Learned estimates of DFT results for materials that may not exist (not calculations)

According to ML-r2SCAN+rVV10, Al2GaH3C3 [P-1] has an estimated E_gap of 2.48 eV.

At the ML-DD-r2SCANH with spin-orbit coupling level, LiPO3 [C2/m] shows an estimated E_gap of 10.61 eV.